Learned estimates of DFT results for possibly hypothetical materials (not simulated directly):

* fluorite CaF2(111) with an orthorhombic ZrPtGe(001) overlayer: ML-r²SCAN+rVV10 interfacial dipole 1.4 eV